1. Sr5Hf6Zr9C5S25 in Ibam, Zr migration by the interstitial mechanism, charge: 2, path: the easiest: ML-r2SCAN+rVV10 on a learned potential's paths migration energy barrier 1.72 eV
2. TiTa4Mn5 in P-4m2: ML-r²SCAN plasma frequency 4.48 eV
3. BiSc2F3 in C2/c: ML-HSE predicted bandgap 0.54 eV
4. YCuO2 in R-3m: ML-r²SCAN lattice contribution to the thermal conductivity at 300 K (directional average, single isotope per element, r2SCAN + BTE) 21.7 W/mK
5. ML SnS2/Al (110) interface: ML-r2SCAN+rVV10 rigid work of separation 7.56 J m-2
6. Ga0.75In0.25N/Ga0.1875Al0.8125N, (0001) orientation, at the in-plane lattice constant of In0.125Ga0.875N: ML-HSE06 with spin–orbit coupling (remark: this method failed a lab check) band offset CBM(Al0.8125Ga0.1875N) − CBM(In0.25Ga0.75N) 1.54 eV
7. Bi5Ru2O12 in C2/m: ML-r2SCAN+rVV10 valence-band hole effective mass 2.14 m_e
8. AlSb (110) with a LaNi3 overlayer: ML-r2SCAN with HSE06 band edges (remark: this method failed a lab check) E_c − E_F at the interface 0.73 eV
9. PAsO4(010) slab in Pnna: ML-r²SCAN ionisation energy 8.20 eV
10. Sc4GeS2 in I41/amd: ML-r²SCAN G 50 GPa
11. MnZr on amorphous SiO2: ML-r²SCAN (remark: a learned potential made the glass) unrelaxed work of adhesion 2.43 J m-2
12. YbMg2N2 in P-3m1, neutral V_N defect, N-rich conditions: ML-r²SCAN formation enthalpy 4.06 eV
13. Zr2Ni3Ag2Bi3As3 in P-4m2: ML-r2SCAN+rVV10 G 33.1 GPa
14. Ac2TiO5 in Pna21: ML-r²SCAN ε_s 23.0
15. PbGaSbO6 in P42nm: ML-PBE0 (remark: without LO-TO splitting) highest-frequency Γ mode without LO–TO splitting 764 cm⁻¹
16. Ba3SrCa4 in Pmn21, (120) surface: ML-r²SCAN surface energy 0.37 J m-2